Rough figures, taken from calculations and perturbed at random

- zinc-blende GaAs, As_Ga-Si_Ga complex: approximate HSE06 binding energy (attraction positive) for As_Ga(0) + Si_Ga(+1) → As_Ga–Si_Ga(+1) 0.08 eV
- HfZrO4 [Pc], Ga_Hf-Ti_Hf complex, an ordered alloy: approximate HSE06 stabilization energy of the pair in Ga_Hf(-1) + Ti_Hf(-2) → Ga_Hf–Ti_Hf(-3) -0.5 eV
- zinc-blende BAs, C at a site normally held by As as a nearest neighbour of one Si atom in place of a host As atom: approximate HSE06 binding energy (positive if they attract) (C_As(-1) + Si_As(-1) → C_As–Si_As(-2)) -0.8 eV
- silicon, Te substituting for Si immediately neighbouring substitutional S on the Si site: approximate HSE06 binding energy (positive if they attract) (between neutral defects) 1.64 eV
- monoclinic HfO2, Sr replacing a Hf atom beside substitutional F on the O sublattice: approximate HSE06 binding energy (positive if they attract) (F_O(+1) + Sr_Hf(-2) → F_O–Sr_Hf(-1)) 0.9 eV
- β-Ga2O3, substitutional fluorine on the oxygen sublattice paired with a gallium vacancy: approximate HSE06 (remark: v_Ga can rearrange into a lower defect) binding energy (positive if they attract) (F_O(+1) + v_Ga(-3) → F_O–v_Ga(-2)) 2.46 eV
- 4H-SiC [P63mc], gallium at a silicon site next to a F_i interstitial: approximate HSE06 binding energy (positive if they attract) (Ga_Si(-1) + F_i(-1) → Ga_Si–F_i(-2)) -0.5 eV
- low quartz (SiO2), first-neighbour pair formed by the C-on-Si substitution and the Hf-on-Si substitution: approximate HSE06 (remark: C_Si–Hf_Si(-2) can rearrange into a lower defect; C_Si–Hf_Si(-2) has rearranged away from the named sites; the host may rearrange around C_Si–Hf_Si(-2); C_Si–Hf_Si can rearrange into a lower defect; some electrons of C_Si(-2) may be the host's own; the host may rearrange around C_Si(-2)) binding energy of the -2 complex 2.47 eV
- α-Al2O3, single Y atom replacing Al paired with Ti on the Al sublattice at nearest-neighbour distance: approximate HSE06 pair binding energy at total charge 0 -0.24 eV
- wurtzite GaN [P63mc], complex of In on the Ga site and a Ga vacancy: approximate HSE06 (remark: In_Ga–v_Ga can rearrange into a lower defect) reaction energy gain for In_Ga(0) + v_Ga(0) → In_Ga–v_Ga(0) -0.33 eV
- wurtzite ZnO, vacancy on the Zn sublattice paired with the Ag_Zn substitutional defect at nearest-neighbour distance: approximate HSE06 energy released by the reaction Ag_Zn(0) + v_Zn(-2) → Ag_Zn–v_Zn(-2) 0.36 eV
- wurtzite AlN, one Mg atom in place of a host Al atom directly beside a vacant N site: approximate HSE06 stabilization energy of the pair in Mg_Al(-1) + v_N(-1) → Mg_Al–v_N(-2) -0.07 eV